Surrogate-model predictions

According to estimated r2SCAN+rVV10, HoHg(111) on Ir(111) has a separation work of 3.88 J/m^2. At the estimated r2SCAN+rVV10 level, Ni(100) on MgBr$_2$(0001) (remark: this method failed a lab check: work of separation) shows a separation work of 0.38 J/m^2. According to estimated r2SCAN+rVV10, Mo$_2$B(101) on Nb$_3$Sn(110) has a separation work of 5.69 J/m^2. According to estimated r2SCAN+rVV10, NbB(010) on TbVO$_4$(110) (remark: this method failed a lab check: work of separation) has a separation work of 2.33 J/m^2. According to estimated r2SCAN+rVV10, KLaS$_2$(0001) on WS$_2$(0001) has a separation work of 0.26 J/m^2. At the estimated r2SCAN+rVV10 level, WSi$_2$(101) on Ni$_3$N(11$\bar{2}$1) shows a separation work of 3.84 J/m^2. According to estimated r2SCAN+rVV10, KErS$_2$(0001) on Bi$_2$O$_2$S(021) has a separation work of 0.6 J/m^2. According to estimated r2SCAN+rVV10, In(101) on Ti(10$\bar{1}$1) has a separation work of 2.88 J/m^2. At the estimated r2SCAN+rVV10 level, Ir$_2$Si(010) on NdAlO$_3$(10$\bar{1}$4) (remark: this method failed a lab check: work of separation) shows a separation work of 1.65 J/m^2. According to estimated r2SCAN+rVV10, the Hf(0001)–Ta$_2$O$_5$(110) interface (remark: this method failed a lab check: a work of adhesion's change between two substrates) has an ideal work of separation (W$_{sep}$) of 2.52 J/m^2. According to estimated r2SCAN+rVV10, P-6m2 InSe(0001) on I4/mmm La2O2Te(101) has a separation work of 0.37 J/m^2. According to estimated r2SCAN+rVV10, Ti$_3$AlN(100) on Ta$_2$C(01$\bar{1}$1) has a separation work of 4.01 J/m^2. At the estimated r2SCAN+rVV10 level, SnSe(100) [Pnma] on La$_2$O$_2$Se(01$\bar{1}$1) shows a separation work of 0.49 J/m^2. At the estimated r2SCAN+rVV10 level, Ti$_2$N(110) on Cd(0001) shows a separation work of 2.67 J/m^2. According to estimated r2SCAN+rVV10, YAg(110) on MgPd(110) has a separation work of 2.27 J/m^2. At the estimated r2SCAN+rVV10 level, TbMg(110) on Rb$_2$HgO$_2$(110) (remark: this method failed a lab check: work of separation) shows a separation work of 2.05 J/m^2.